Estimates for ideal, clean interfaces

| Formula | Method | Remark | Result |
|---|---|---|---|
| Pd(100) on a SrO(100) substrate | ML-r2SCAN+rVV10 | this method failed a lab check: work of separation | ideal work of separation (W_sep) 1.13 J/m^2 |
| TiRe(100) on a Ge2Sb2Te5(0001) substrate | ML-r2SCAN+rVV10 | this method failed a lab check: work of separation | ideal work of separation (W_sep) 2.36 J/m^2 |
| P-3m1 Sc2C(01-11) on Im-3m Ra(100) | ML-r2SCAN+rVV10 | - | ideal work of separation (W_sep) 0.82 J/m^2 |
| P-62m TaN(10-10) on Pnma NaMgF3(001) | ML-r2SCAN+rVV10 | this method failed a lab check: work of separation | ideal work of separation (W_sep) 1.47 J/m^2 |
| BaAg5(10-10) on a NbO(100) substrate | ML-r2SCAN+rVV10 | - | ideal work of separation (W_sep) 2.13 J/m^2 |
| Ga(010) on top of SrMoO4(112) | ML-r2SCAN+rVV10 | this method failed a lab check: a work of adhesion's change between two substrates | separation work 0.66 J/m^2 |
| ZrGe(110) on a CuInS2(110) substrate | ML-r2SCAN+rVV10 | this method failed a lab check: work of separation | ideal work of separation (W_sep) 1.55 J/m^2 |
| Mg(0001) on MoSi2(001) (molybdenum disilicide structure) | ML-r2SCAN+rVV10 | this method has passed no lab check, and failed one on pairs that react | separation work 2 J/m^2 |
| TaB(010) on an Ag3PS4(100) substrate | ML-r2SCAN+rVV10 | this method failed a lab check: work of separation | ideal work of separation (W_sep) 3.09 J/m^2 |
| Cu3Ge(100) on a Nb2C(100) substrate | ML-r2SCAN+rVV10 | - | ideal work of separation (W_sep) 3.39 J/m^2 |
| WTe2(001) on a cubic GaN(110) substrate | ML-r2SCAN+rVV10 | this method failed a lab check: work of separation | ideal work of separation (W_sep) 0.45 J/m^2 |
| P-4m2 InGaP2(001) [zincblende (100)] on Pmc21 AlInN2(100) [wurtzite (11-20)] | ML-r2SCAN+rVV10 | - | ideal work of separation (W_sep) 1.96 J/m^2 |